Approximate values from a learned model for real and hypothetical materials (not simulated directly):

monoclinic NaHfO5P (space group C2/c)
functional: ML-r2SCAN
transverse sound velocity: 3.02 km/s

tetragonal Pt2NiTi5 (space group P-4m2)
functional: ML-r2SCAN
transverse sound velocity: 2.74 km/s

monoclinic CrMnMgTe4 (space group C2/c)
functional: ML-r2SCAN
transverse sound velocity: 1.85 km/s

orthorhombic CsN3H8 (space group C2221)
functional: ML-r2SCAN+rVV10
transverse sound velocity: 1.84 km/s

tetragonal AlPt2Ge2 (space group P4/mbm)
functional: ML-r2SCAN
transverse sound velocity: 1.86 km/s

Mg2In8Ga (space group P4/mmm)
functional: ML-r2SCAN
transverse sound velocity: 1.040 km/s

monoclinic Co2Sb3P (space group Pm)
functional: ML-r2SCAN
transverse sound velocity: 3.10 km/s

tetragonal BiTe4 (space group P4/mcc)
functional: ML-r2SCAN+rVV10
transverse sound velocity: 1.40 km/s

orthorhombic PdBaNaH3 (space group Fmmm)
functional: ML-r2SCAN
transverse sound velocity: 1.75 km/s

cubic Al3Ru4Mo (space group Im-3m)
functional: ML-r2SCAN
transverse sound velocity: 3.77 km/s

monoclinic Pd3Mg9La (space group C2/m)
functional: ML-r2SCAN
transverse sound velocity: 2.43 km/s

tetragonal BiLaOS2
functional: ML-r2SCAN+rVV10
transverse sound velocity: 2.10 km/s

triclinic Pt8Nb2K4O23 (space group P-1)
functional: ML-r2SCAN
transverse sound velocity: 2.42 km/s

tetragonal RhFeV (space group P4/mmm)
functional: ML-r2SCAN
transverse sound velocity: 3.04 km/s

Ru3ZnAl4 (space group P4/mmm)
functional: ML-r2SCAN
transverse sound velocity: 3.78 km/s

orthorhombic Pt2CoMn (space group Imma)
functional: ML-r2SCAN
transverse sound velocity: 2.43 km/s

hexagonal InZrScAs (space group P-6m2)
functional: ML-r2SCAN
transverse sound velocity: 2.86 km/s

triclinic Zr3FeSi4Pd3 (space group P-1)
functional: ML-r2SCAN
transverse sound velocity: 3.34 km/s

orthorhombic ScY2LaB16 (space group Immm)
functional: ML-r2SCAN
transverse sound velocity: 5.52 km/s

trigonal MgGe2Bi2 (space group P3m1)
functional: ML-r2SCAN+rVV10
transverse sound velocity: 1.67 km/s

HfNbCTe2 (space group P3m1)
functional: ML-r2SCAN+rVV10
transverse sound velocity: 2.13 km/s

Ag3GeF7 (space group Cm)
functional: ML-r2SCAN
transverse sound velocity: 1.189 km/s

orthorhombic InAcSO2 (space group Pnma)
functional: ML-r2SCAN
transverse sound velocity: 2.49 km/s

tetragonal SnIn3AlLa12 (space group P-4m2)
functional: ML-r2SCAN
transverse sound velocity: 1.72 km/s

hexagonal Al3Pd4 (space group P6/mmm)
functional: ML-r2SCAN
transverse sound velocity: 2.82 km/s

ScZrGe2 (space group Amm2)
functional: ML-r2SCAN
transverse sound velocity: 3.35 km/s

CoNi3Pt (space group P21/m)
functional: ML-r2SCAN
transverse sound velocity: 2.69 km/s

rhombohedral Zn4PtCu3 (space group R3m)
functional: ML-r2SCAN
transverse sound velocity: 1.98 km/s

orthorhombic lithium triniobate (LiNb3O8) (space group Cmcm)
functional: ML-r2SCAN
transverse sound velocity: 2.91 km/s

tetragonal CuTi2Sc4Si4C (space group I4/mmm)
functional: ML-r2SCAN
transverse sound velocity: 4.37 km/s

cubic PtNi4V (space group F-43m)
functional: ML-r2SCAN
transverse sound velocity: 3.23 km/s

rhombohedral Mg4SrO8 (space group R-3m)
functional: ML-r2SCAN+U
transverse sound velocity: 4.01 km/s